| formula | symmetry | case | method | remark | result |
|---|---|---|---|---|---|
| CdRu on amorphous HfO2 | - | - | ML-r2SCAN meta-GGA | a learned potential made the glass; this method failed a lab check | Φm,eff 3.80 eV |
| Ca2TiSe4 | C2/m, No. 12 | Se self-interstitial (Se(i)), at the defect's most favorable μ limit | ML-r2SCAN with HSE06 band edges | further charges may be stable | defect formation energy at mid-gap 0.94 eV |